Rough figures, taken from calculations and perturbed at random

- wurtzite GaN (P63mc), Al_Ga substitution next to O substituting for N: approximate HSE06 binding energy (positive if they attract) (between neutral defects) 0.2 eV